Estimates, from a fitted model

Each compound, then its ML-estimated highest zone-center phonon frequency [wavenumbers]
EuAgTeO is 350
Ga2PO5 (I41/amd) is 1200
Rb2NiH4Se2O10 is 2000
calcium barium nitride (Ca1.8Ba0.2N) is 450
MnPS0.45Se2.55 is 540
ZnSiNi (Pnma, orthorhombic) is 370
strontium calcium niobium oxide (Sr3CaNb2O9) is 830
K3MgO2 is 400
Ba3SmScSeS5 is 360
Nb2Rh2S9Sr is 430
K3Al3SnP6S22 is 640
PdTe2Br is 200
Na2Zr5MoO19 (P21/c) is 970
YbB5.64Br0.36 is 1200
Cs3V2Ag9 intermetallic is 210
Hf0.4Zr0.6SiO4 is 1000
dysprosium tungsten sulfide (Dy3WS) is 300
Zn1.75Co0.25GeO4 (R-3) is 840
Ba2ScHBr8 is 690
Eu3Re0.14Mo0.86 intermetallic is 150
In2NiO5Sr is 700
Rb6EuNa6Fe4F26 is 550
KAuN2 (P4/mmm) is 1500
gadolinium cobalt oxide (GdCoO3) is 670